Surrogate-model predictions (not first-principles results)

an ML model of a dielectric-dependent hybrid+SOC predicts that a CaSnO3/NaTaO3 heterostructure, strained to SrZr0.25Sn0.75O3 (001) (remark: this method failed a lab check) has a barrier height for electrons going from CaSnO3 to NaTaO3 of 0.02 eV.
an ML model of a dielectric-dependent hybrid+SOC predicts that a LaAl0.25Y0.75O3/LaScO3 heterostructure, strained to Ba0.5Sr0.5HfO3 (001) (remark: this method failed a lab check) has a barrier height for electrons going from LaAl0.25Y0.75O3 to LaScO3 of -0.54 eV.
an ML model of a dielectric-dependent hybrid+SOC predicts that a LaAl0.75Sc0.25O3/Ba0.5Ca0.5Sn0.75Ge0.25O3 heterostructure, strained to NaTa0.75Nb0.25O3 (001) (remark: this method failed a lab check) has a barrier height for electrons going from LaAl0.75Sc0.25O3 to Ba0.5Ca0.5Sn0.75Ge0.25O3 of -2.65 eV.
an ML model of a dielectric-dependent hybrid+SOC predicts that a K0.5Na0.5TaO3/La0.5Y0.5LuO3 heterostructure, strained to KTaO3 (001) (remark: this method failed a lab check) has a barrier height for electrons going from K0.5Na0.5TaO3 to La0.5Y0.5LuO3 of 3.19 eV.
an ML model of a dielectric-dependent hybrid+SOC predicts that a Sr0.5Pb0.5SnO3/BiYO3 heterostructure, strained to PbHf0.75Sn0.25O3 (001) (remark: this method failed a lab check) has a barrier height for electrons going from Sr0.5Pb0.5SnO3 to BiYO3 of 1.06 eV.
an ML model of a dielectric-dependent hybrid+SOC gives β-In0.5Ga1.5O3/β-Al1.25Ga0.75O3 on β-In0.25Ga1.75O3(001) (remark: this method failed a lab check) a barrier height for electrons going from β-In0.5Ga1.5O3 to β-Al1.25Ga0.75O3 of 1.26 eV.
an ML model of a dielectric-dependent hybrid+SOC gives a β-Al1.25In0.25Ga0.5O3/β-AlIn0.25Ga0.75O3 heterostructure, strained to β-In0.25Ga1.75O3 (010) (remark: this method failed a lab check) a barrier height for electrons going from β-Al1.25In0.25Ga0.5O3 to β-AlIn0.25Ga0.75O3 of -0.12 eV.
an ML model of a dielectric-dependent hybrid+SOC gives a KTa0.75Nb0.25O3/KTa0.5Nb0.5O3 heterostructure, strained to PrScO3 (001) (remark: this method failed a lab check) a barrier height for electrons going from KTa0.75Nb0.25O3 to KTa0.5Nb0.5O3 of -0.15 eV.
an ML model of a dielectric-dependent hybrid+SOC predicts that a PbSnO3/Sr0.5Ca0.5HfO3 heterostructure, strained to KTa0.5Nb0.5O3 (001) (remark: this method failed a lab check) has a barrier height for electrons going from PbSnO3 to Sr0.5Ca0.5HfO3 of 2.47 eV.
an ML model of a dielectric-dependent hybrid+SOC predicts that KNbO3/Ba0.5Ca0.5TiO3 on SrTiO3(001) (remark: this method failed a lab check) has a barrier height for electrons going from KNbO3 to Ba0.5Ca0.5TiO3 of 0.68 eV.
an ML model of a dielectric-dependent hybrid+SOC gives a NaTaO3/Ba0.5Pb0.5SnO3 heterostructure, strained to YScO3 (001) (remark: this method failed a lab check) a barrier height for electrons going from NaTaO3 to Ba0.5Pb0.5SnO3 of -0.68 eV.
an ML model of a dielectric-dependent hybrid+SOC predicts that SrZr0.75Ti0.25O3/PbHfO3 on PbSnO3(001) (remark: this method failed a lab check) has a barrier height for electrons going from SrZr0.75Ti0.25O3 to PbHfO3 of -0.19 eV.